A fitted model's guesses for possibly hypothetical materials (not calculations)

With ML-r²SCAN+rVV10 shifted to the HSE06 gap, we obtain for Sr4Sb2IBr (R-3m) a direct-transition absorption onset at α = 1 × 10⁴ cm⁻¹ of 1.85 eV.